# A fitted model's guesses for materials that may not exist

Si(110) covered by YSb, with interfacial Sc was studied in ML-r2SCAN with HSE06 band edges (remark: this method failed a lab check), where its p-SBH equals 0.64 eV.